Estimates for ideal, clean interfaces

Within estimated r2SCAN+rVV10, Cu3Au (110) (Pm-3m)/ZnSe2 (100) (Pa-3) (remark: this method failed a lab check: work of separation) is found to have a W_sep of 1.51 J m⁻². InS (010) (Pnnm)/PbTi3O7 (101) (P2_1/m) was studied in estimated r2SCAN+rVV10, where its W_sep equals 0.86 J m⁻². Within estimated r2SCAN+rVV10, CrB4 (101) (Pnnm)/C (100) (Fd-3m) (remark: this method failed a lab check: work of separation) is found to have a W_sep of 5.77 J m⁻². Y2C (10-14) (R-3m)/BaO2 (001) (I4/mmm) was studied in estimated r2SCAN+rVV10 (remark: this method failed a lab check: work of separation), where its W_sep equals 4.69 J m⁻². FePt (001) (P4/mmm)/SrF2 (111) (Fm-3m) was studied in estimated r2SCAN+rVV10 (remark: this method failed a lab check: work of separation), where its W_sep equals 0.61 J m⁻². Within estimated r2SCAN+rVV10, YPd3 (100) (Pm-3m)/Gd3BiO3 (100) (C2/m) (remark: this method failed a lab check: work of separation) is found to have a W_sep of 2.26 J m⁻². Cmc21 WP2(111) on Fm-3m Mg2Si(111) was studied in estimated r2SCAN+rVV10 (remark: this method failed a lab check: work of separation), where its W_sep equals 1.45 J m⁻². Within estimated r2SCAN+rVV10, Cr2AlC (0001) (P6_3/mmc)/ScRh3 (111) (Pm-3m) is found to have a W_sep of 5.39 J m⁻². TiB2 (0001) (P6/mmm)/AlAs (111)B (F-43m) was studied in estimated r2SCAN+rVV10 (remark: this method failed a lab check: work of separation), where its W_sep equals 3.68 J m⁻². FeCo (110) (Pm-3m)/Ni3C (10-14) (R-3c) was studied in estimated r2SCAN+rVV10, where its W_sep equals 4.33 J m⁻². BaO (100) (Fm-3m)/La2O3 (0001) (P-3m1) was studied in estimated r2SCAN+rVV10, where its W_sep equals 0.68 J m⁻². Ni3P (110) (I-4)/BaS (100) (Fm-3m) was studied in estimated r2SCAN+rVV10 (remark: this method failed a lab check: work of separation), where its W_sep equals 0.94 J m⁻². CuZn (110)/Mo-terminated MoB2 (0001) was studied in estimated r2SCAN+rVV10 (remark: this method has passed no lab check, and failed one on pairs that react), where its W_sep equals 3.91 J m⁻². Within estimated r2SCAN+rVV10, TiAl (101) (P4/mmm)/Sr2Ge (001) (Pnma) (remark: this method failed a lab check: work of separation) is found to have a W_sep of 1.49 J m⁻². Within estimated r2SCAN+rVV10, Ni3Ge (100) (Pm-3m)/Nb3Se4 (10-10) (P6_3/m) is found to have a W_sep of 2.25 J m⁻². Within estimated r2SCAN+rVV10, Mg2Sn (110) (Fm-3m)/SnO2 (100) (P4_2/mnm) is found to have a W_sep of 1.91 J m⁻². Within estimated r2SCAN+rVV10, P4/mbm Nb3B2(111) on P6/mmm TiB2(0001) is found to have a W_sep of 5.35 J m⁻². Within estimated r2SCAN+rVV10, P63/mmc Ti2InN(0001) on Pm-3m LaZn(100) is found to have a W_sep of 3.35 J m⁻². AgGaS2 (110) (I-42d)/Bi2SiO5 (110) (Cmc2_1) was studied in estimated r2SCAN+rVV10, where its W_sep equals 0.88 J m⁻². Within estimated r2SCAN+rVV10, Ni3Se2 (10-11) (R32)/InSe (0001) (P6_3/mmc) (remark: this method failed a lab check: work of separation) is found to have a W_sep of 0.33 J m⁻². Tl (10-11) (P6_3/mmc)/Ag2F (01-11) (P-3m1) was studied in estimated r2SCAN+rVV10, where its W_sep equals 1.12 J m⁻². Pb (001)/CaF2 (111) was studied in estimated r2SCAN+rVV10 (remark: this method failed a lab check: a work of adhesion's change between two substrates), where its W_sep equals 0.27 J m⁻². Fd-3m Pd13Te3(111) on P63/mmc Er(0001) was studied in estimated r2SCAN+rVV10, where its W_sep equals 4.34 J m⁻². Within estimated r2SCAN+rVV10, I4/mmm Hf3Te2(001) on P63/mmc Sc2O2S(0001) (remark: this method failed a lab check: work of separation) is found to have a W_sep of 0.29 J m⁻².